Surrogate-model predictions

compound & system & functional & migration energy [eV] \\
\hline
ZrO2 & mobile interstitial Ti carrying total charge +4, tetragonal & estimated HSE06 & 2.48 \\